ML-r2SCAN gives the neutral Va_Y defect in Y3Al4 in Cmcm (Y-rich conditions) a formation energy of 2.81 eV.
ML-r2SCAN predicts that the neutral Va_K defect in KAuLi in C2/m (K-rich conditions) has a formation energy of 1.10 eV.
ML-r2SCAN+U predicts that a neutral O vacancy in La3TiO6 in Cmc21 (O-rich) has a formation energy of 6.36 eV.
ML-r2SCAN gives a neutral Fe vacancy in NdNb4FeAsIr2 in Cmcm (Fe-rich) a formation energy of 1.91 eV.
ML-r2SCAN predicts that a neutral Ga vacancy in Mg8Ga3Sn2 in Cmmm (Ga-rich) has a formation energy of 1.00 eV.
ML-r2SCAN predicts that the neutral Va_O defect in C10H12N2O7 in P1 (O-rich conditions) has a formation energy of 2.05 eV.
ML-r2SCAN+U predicts that the neutral Va_O defect in CuMgSnVO6 in P2_1/c (O-rich conditions) has a formation energy of 3.76 eV.
ML-r2SCAN predicts that the neutral Va_Rh defect in RhPdSnAl in P4mm (Rh-rich conditions) has a formation energy of 1.13 eV.
ML-r2SCAN gives the neutral Va_Sn defect in Rh2Sn in Pnma (Sn-rich conditions) a formation energy of 3.17 eV.
ML-r2SCAN gives the neutral Va_N defect in HfTiZnN in P6_3mc (N-rich conditions) a formation energy of 4.72 eV.
ML-r2SCAN gives the neutral Va_Ni defect in NaPd2Ni4 in I4/mmm (Ni-rich conditions) a formation energy of 0.59 eV.
ML-HSE06 gives the neutral Va_O defect in Ga4HfO8 in C2/m (O-rich conditions) a formation energy of 4.43 eV.
ML-r2SCAN+rVV10 predicts that the neutral Va_Ga defect in Na2GaAlTe4 in I-4 (Ga-rich conditions) has a formation energy of 3.00 eV.
ML-r2SCAN predicts that the neutral Va_Sr defect in Sr2AuSi3 in P6/mmm (Sr-rich conditions) has a formation energy of 3.54 eV.
ML-r2SCAN gives the neutral Va_O defect in FrSb(AsO4)2 in P-3 (O-rich conditions) a formation energy of 2.15 eV.
ML-r2SCAN gives a neutral Ni vacancy in NiAuIn4 in P4/mmm (Ni-rich) a formation energy of 0.73 eV.